* orthorhombic P(010) on top of monoclinic GdNbO₄(010): ML-r²SCAN+rVV10 interface dipole potential -0.09 eV
* monoclinic Rb₂Zr₆O₁₃ (space group C2/m, No. 12): ML-HSE06, on the structure from r²SCAN, of the electrons alone, at long wavelengths optical index n 1.90
* orthorhombic LaRhGa₂Ge (space group Imm2, No. 44): ML-r2SCAN spectral reflectance R(λ) at 450 nm 50.8 %
* Ag2CaTiTe4 (space group I-42m), (102) surface, from the bulk band edges: ML-HSE06 electron affinity (EA) 4.01 eV
* monoclinic BaTa₂F₁₂ (space group C2, No. 5): ML-r2SCAN r2SCAN E_g w/o SOC 6.73 eV
* amorphous Si52Nb48 oxide: ML-r²SCAN with HSE06's shift (remark: a learned potential made the glass; this method failed a lab check) index of refraction (n) for 633 nm light 1.775
* monoclinic Ba₃Fe₂N₂ (space group P2₁/m, No. 11): ML-r²SCAN+rVV10 F_vib(600 K) -159 meV/atom
* cubic Sr₂ScRuO₆ (space group Fm-3m, No. 225): ML-r2SCAN F_vib(600 K) -68 meV/atom
* orthorhombic BaPdAl₄ (space group Cmcm, No. 63): ML-r2SCAN Debye temperature 358 K
* monoclinic K₂TiO₂(O₂) (space group C2/c, No. 15): ML-r2SCAN estimated slope of E_g versus the natural logarithm of volume -1.04 eV
* R-3m RbErO2(0001) on P-3m1 HfTe2(0001): ML-r²SCAN+rVV10 shortest film–substrate distance 3.70 Å
* hexagonal Mg₃Ni₂PdIn₃ (space group P-62m, No. 189): ML-r2SCAN imaginary part of the interband dielectric function at 1.5 eV 20.0